crystal  symmetry  functional  shear elastic modulus [GPa]
KGa2RuO6  Cmcm  ML-r²SCAN+rVV10  33
Zr10Al3In2N15O5  C2/m, No. 12  ML-r²SCAN  93
C5H11AsN2F4  R-3, No. 148  ML-r²SCAN+rVV10  7
Ba12Ti11TcO36  P4mm  ML-r²SCAN  90
ScRh3O6  R3, No. 146  ML-r²SCAN  91
BaCa3Mn4Te2S6  P4/mmm, No. 123  ML-r²SCAN  27
Ga5B3C6  Cm  ML-r²SCAN  85
HfAgSbIr  P21/m, No. 11  ML-r²SCAN  41
N2BCrO6  R3  ML-r²SCAN+U  37
ErMn2Hg6  Immm, No. 71  ML-r²SCAN  17
SnBIrO6  P-31c, No. 163  ML-r²SCAN+U  113
H8Pd2C9S4O13  P-1, No. 2  ML-r²SCAN+rVV10  8